compound	space group	theory	reflectivity at 450 nm [%]
Li2MnTiSe4	P2/m	ML-DFT (r2SCAN)	26
CaTa2ZnSn3	R3	ML-DFT (r2SCAN)	46
YTiAl	P4/nmm	ML-DFT (r2SCAN)	48
Pd4In3	Immm	ML-DFT (r2SCAN)	44
CaIrInGa2	P4/nmm	ML-DFT (r2SCAN)	54
MgHfIrIn	P4mm	ML-DFT (r2SCAN)	53
Ca2Ag3Sn	Fmmm	ML-DFT (r2SCAN)	57
Sc2MnRu5Si2	P4/mbm	ML-DFT (r2SCAN)	50
SrLaIn4	P-6m2	ML-DFT (r2SCAN)	57
NbPdGa2	P4/mmm	ML-DFT (r2SCAN)	49
Ba3Zn2Sc2	C2/m	ML-DFT (r2SCAN)	50
Zn3Ir4Pt4	Immm	ML-DFT (r2SCAN)	65
Ni3Ir2Ga3	Cmmm	ML-DFT (r2SCAN)	52
Zn4Fe5In	P4/mmm	ML-DFT (r2SCAN)	50
NbFe6Po6	P6/mmm	ML-DFT (r2SCAN)	48
Sc5ZrC4	C2/m	ML-DFT (r2SCAN)	35